Formula; Symmetry; Case; Method; Remark; Result
amorphous Si67Al17Ta16 oxynitride with 36% N; -; -; ML-HSE06; a learned potential made the glass; predicted gap with tail states 3.54 eV
InSbS3; Pnma, orthorhombic; Sn_In defect; ML-HSE06; further charges may be stable; transition level above valence band (+1/0) 1.67 eV
Eu3TeO4; Pmn21, orthorhombic; -; ML-HSE06; -; formation energy -2.52 eV/atom
Fm-3m YH2(111) on Pmn21 AgCu2PS4(010); -; -; ML-r2SCAN+rVV10; this method failed a lab check; work of separation 1.37 J/m²